orthorhombic Tb3Ir2Ge3 (space group Cmcm) was studied in ML-DFT (r2SCAN), where its plasma energy ħω_p equals 2.81 eV.
orthorhombic Ho3Mg (space group Pnma) was studied in ML-DFT (r2SCAN), where its plasma energy ħω_p equals 1.76 eV.
Within ML-DFT (r2SCAN), monoclinic Ba9Zn14Ni5Sn6B2 (space group C2/m) is found to have a plasma energy ħω_p of 2.14 eV.
monoclinic Ba2WRuGe2 (space group Cm) was studied in ML-r²SCAN+rVV10, where its plasma energy ħω_p equals 2.00 eV.
monoclinic Ti6As2N (space group C2/m) was studied in ML-DFT (r2SCAN), where its plasma energy ħω_p equals 2.80 eV.
monoclinic Hf2Cr2SiGe2 (space group C2/m) was studied in ML-DFT (r2SCAN), where its plasma energy ħω_p equals 2.07 eV.
Within ML-DFT (r2SCAN), tetragonal Zr2Ti6Cu3Ag (space group P4/mmm) is found to have a plasma energy ħω_p of 2.82 eV.
hexagonal Ta2NbB6 (space group P6/mmm) was studied in ML-DFT (r2SCAN), where its plasma energy ħω_p equals 8.08 eV.
Sc2MnZn6 (space group P-3m1) was studied in ML-DFT (r2SCAN), where its plasma energy ħω_p equals 3.35 eV.
Within ML-DFT (r2SCAN), tetragonal MgPdPtZn (space group I-4m2) is found to have a plasma energy ħω_p of 6.93 eV.
Sc6GeGa5 (space group Cmmm) was studied in ML-DFT (r2SCAN), where its plasma energy ħω_p equals 3.36 eV.
tetragonal Hf2ZrAlB (space group P4/mmm) was studied in ML-DFT (r2SCAN), where its plasma energy ħω_p equals 3.57 eV.
Sr2Pt5Ag5 (space group Pmmm) was studied in ML-DFT (r2SCAN), where its plasma energy ħω_p equals 4.45 eV.
Within ML-DFT (r2SCAN), monoclinic CoNi3Pt2 (space group C2/m) is found to have a plasma energy ħω_p of 5.44 eV.
monoclinic Y4GaBiN (space group Cm) was studied in ML-r²SCAN+rVV10, where its plasma energy ħω_p equals 1.93 eV.
Within ML-DFT (r2SCAN), La4Nb3O4 (space group Amm2) is found to have a plasma energy ħω_p of 2.53 eV.
orthorhombic La2Ir2Zn (space group Immm) was studied in ML-DFT (r2SCAN), where its plasma energy ħω_p equals 3.84 eV.
orthorhombic Ti2NbMo (space group Immm) was studied in ML-DFT (r2SCAN), where its plasma energy ħω_p equals 5.01 eV.
TiPd3Au2 (space group I4/mmm) was studied in ML-DFT (r2SCAN), where its plasma energy ħω_p equals 3.77 eV.
Sc2Hf6Nb (space group C2/m) was studied in ML-DFT (r2SCAN), where its plasma energy ħω_p equals 2.92 eV.
Sr3Ni3Si4 (space group R3m) was studied in ML-DFT (r2SCAN), where its plasma energy ħω_p equals 3.42 eV.
trigonal Ta3GaMoPd2Au2 (space group P-3m1) was studied in ML-DFT (r2SCAN), where its plasma energy ħω_p equals 3.35 eV.
YMnIrGe2 (space group I-4m2) was studied in ML-DFT (r2SCAN), where its plasma energy ħω_p equals 2.31 eV.
Within ML-DFT (r2SCAN), orthorhombic Y3Ni6Mg5 (space group Immm) is found to have a plasma energy ħω_p of 3.43 eV.
Within ML-DFT (r2SCAN), SbIn5 (space group C2/m) is found to have a plasma energy ħω_p of 7.57 eV.
tetragonal La4ZrAs2 (space group I-42d) was studied in ML-r²SCAN+rVV10, where its plasma energy ħω_p equals 1.70 eV.
Within ML-DFT (r2SCAN), CaMg3Cu6Ag2Au11 (space group Cm) is found to have a plasma energy ħω_p of 5.74 eV.
tetragonal TiV5W2 (space group I4/mmm) was studied in ML-DFT (r2SCAN), where its plasma energy ħω_p equals 5.68 eV.
monoclinic La5Y2TiSi9Sn4 (space group C2/m) was studied in ML-DFT (r2SCAN), where its plasma energy ħω_p equals 2.35 eV.
Within ML-DFT (r2SCAN), rhombohedral TiB (space group R-3m) is found to have a r2SCAN plasma frequency of 3.93 eV.
orthorhombic Ag2CuS2 (space group Immm) was studied in ML-r²SCAN, from the Fermi surface, where its mean plasma energy ħω_p equals 3.32 eV.
trigonal Ca3Au8Bi (space group P3m1) was studied in ML-DFT (r2SCAN), where its plasma energy ħω_p equals 3.13 eV.